Rough figures, taken from calculations and perturbed at random

Within approximate hybrid DFT (HSE06), the complex formed by a substitutional Sn atom and an interstitial Na atom (Sn_Si–Na_i) in Si is found to have an E_b for neutral defects (energy cost of separating the pair) of -0.02 eV.
The complex formed by N incorporated on the O sublattice and Si incorporated on the La sublattice (N_O–Si_La) in hexagonal La2O3 (space group No. 164) was studied in approximate hybrid DFT (HSE06), where its E_b for (N_O-Si_La)⁰ formed from N_O⁻ + Si_La⁺ (energy cost of separating the pair) equals 0.61 eV.
Pd migration by the interstitial mechanism in ZnO (space group P63mc) (wurtzite, charge +1, unpaired electrons: 1) was studied in approximate DFT (r2SCAN), where its (0 0 1) in-plane migration barrier equals 0.6 eV.
Within approximate hybrid DFT (HSE06), a vacant Hf site (Va_Hf) in Hf1 O2 (space group No. 29) (remark: the host may rearrange around v_Hf(-1); v_Hf can rearrange into a lower defect) is found to have a (2−/−) thermodynamic transition level below the conduction band edge of 4.48 eV.
Within approximate DFT (r2SCAN), He migration by the interstitial mechanism in BN (space group F-43m) (zinc-blende, charge 0) is found to have a 3D migration barrier of 2.52 eV.
The complex formed by As incorporated on the Si sublattice and Cl incorporated on the C sublattice (As_Si–Cl_C) in 4H-SiC was studied in approximate hybrid DFT (HSE06), where its (+/2+) thermodynamic transition level below the conduction band edge equals 0.96 eV.
The complex formed by W incorporated on the Hf sublattice and Y incorporated on the Zr sublattice (W_Hf–Y_Zr) in ordered Hf0.5Zr0.5O2 (space group No. 7) (chemically ordered alloy) was studied in approximate hybrid DFT (HSE06), where its (0/+) thermodynamic transition level above the valence band edge equals 3.37 eV.
The complex formed by As incorporated on the N sublattice and Ca incorporated on the Ga sublattice (As_N–Ca_Ga) in Ga1 N1 was studied in approximate hybrid DFT (HSE06) (remark: As_N–Ca_Ga can rearrange into a lower defect), where its (+/2+) thermodynamic transition level below the conduction band edge equals 2.57 eV.